Approximate values from a learned model (not simulated directly)

With ML-r2SCAN, we obtain for Sc in dilute solid solution in Sn (space group #141) an enthalpy of solution from the pure element of -0.6 eV.
With ML-r2SCAN, we obtain for S in dilute solid solution in bcc Ge an enthalpy of solution from the pure element of 0.2 eV.
Calculations on Nb in dilute solid solution in Ti (space group #194) with ML-r2SCAN yield an enthalpy of solution from the pure element of 0.4 eV.
Calculations on a dilute Ba solute in Zr (space group Fm-3m) with ML-r2SCAN yield an enthalpy of solution from the pure element of 2.3 eV.
With ML-r2SCAN, we obtain for Ga in dilute solid solution in bcc Ca an enthalpy of solution from the pure element of -0.3 eV.
Calculations on La in dilute solid solution in In (space group #139) with ML-r2SCAN yield an enthalpy of solution from the pure element of -1.9 eV.
With ML-r2SCAN, we obtain for Co in dilute solid solution in V (space group #229) an enthalpy of solution from the pure element of -0.4 eV.
Calculations on Al in dilute solid solution in W with ML-r2SCAN yield an enthalpy of solution from the pure element of 0.0 eV.
With ML-r2SCAN, we obtain for Ti in dilute solid solution in Mg (space group #194) an enthalpy of solution from the pure element of 0.8 eV.
Calculations on Ru in dilute solid solution in α-Ta with ML-r2SCAN yield an enthalpy of solution from the pure element of -1.3 eV.
Calculations on Pd in dilute solid solution in Ni (space group #194) with ML-r2SCAN yield an enthalpy of solution from the pure element of 0.3 eV.
Calculations on Cu in dilute solid solution in Al (space group #194) with ML-r2SCAN yield an enthalpy of solution from the pure element of 0.0 eV.
With ML-r2SCAN, we obtain for a dilute S solute in Sb (space group Im-3m) an enthalpy of solution from the pure element of 0.1 eV.
With ML-r2SCAN, we obtain for Ti in dilute solid solution in Au an enthalpy of solution from the pure element of -1.2 eV.
With ML-r2SCAN, we obtain for Sr in dilute solid solution in Ag an enthalpy of solution from the pure element of 0.2 eV.
Calculations on a dilute In solute in Mo (space group Pm-3n) with ML-r2SCAN yield an enthalpy of solution from the pure element of 0.7 eV.
Calculations on Fe in dilute solid solution in Y (space group #194) with ML-r2SCAN yield an enthalpy of solution from the pure element of 1.2 eV.
With ML-r2SCAN+rVV10, we obtain for Mn in dilute solid solution in Zn (space group #166) an enthalpy of solution from the pure element of 0.2 eV.
Calculations on Pt in dilute solid solution in Nb with ML-r2SCAN yield an enthalpy of solution from the pure element of -1.9 eV.
With ML-r2SCAN, we obtain for Ga in dilute solid solution in Fe (space group #191) an enthalpy of solution from the pure element of -0.4 eV.